ML-HSE06 with spin–orbit coupling predicts that the In₀.₀₆₂₅Al₀.₉₃₇₅As₀.₈₇₅Sb₀.₁₂₅/InAlAs (18.75% In) heterojunction on a (001) GaAs substrate (remark: this method failed a lab check) has an electron barrier from the first layer into the second of 0.07 eV.
ML-r²SCAN+U and HSE06 predicts that F20 Mg3 Mn2 Mo3 (P2, No. 3) has an electronic permittivity of 2.18.
ML-DFT (r2SCAN) predicts that the (102) surface plane of As2 La1 Lu1 O2 Ru2 (P4mm, No. 99) has a surface energy of 1.30 J/m².
an ML model of the study of a defect (r²SCAN, against HSE06's band edges) gives a tin interstitial defect in strontium titanate (SrTiO₃) (Pm3̄m, No. 221) (remark: further charges may be stable) a defect's formation energy in mid-gap, under the growth that favours it of 3.39 eV.
ML-r²SCAN+rVV10 with HSE06 band edges predicts that the Ba₃V₂O₈ (011̄5)/Ca₂SnO₄ (010) heterojunction has a valence offset (film less substrate) of -0.57 eV.
ML-r²SCAN with HSE06 band edges gives Ag vacancy in Ag3AsO4 (I-42m) (remark: further charges may be stable) a transition level above valence band (0/-1) of 0.58 eV.
ML-DFT (r2SCAN) gives Ba3 Ir1 O1 Pt1 Ra3 (P2, No. 3) a plasma frequency of 1.71 eV.
ML-DFT (r2SCAN) gives Ag1 Co2 Li1 O8 Zn4 (Pc, No. 7) a bulk modulus of 129 GPa.
ML-r²SCAN+rVV10 gives C1 Co1 F1 N2 (Cmcm, No. 63) a hole mass of 1.92 m_e.
ML-HSE06 with spin–orbit coupling predicts that In0.125Ga0.875As0.4375Sb0.5625/GaAs on GaAs(110) (remark: this method failed a lab check) has an electron barrier from the first layer into the second of 0.07 eV.
ML-HSE06 with spin–orbit coupling predicts that In0.9375Ga0.0625As0.9375Sb0.0625/AlAs0.875P0.125 on GaAs(001) (remark: this method failed a lab check) has a hole barrier from the first layer into the second of 1.02 eV.
ML-r²SCAN+rVV10 with HSE06 band edges predicts that ZrN (100)/α-In₂Se₃ monolayer (tetrahedral In down) (remark: this method failed a lab check) has an electron barrier of -0.02 eV.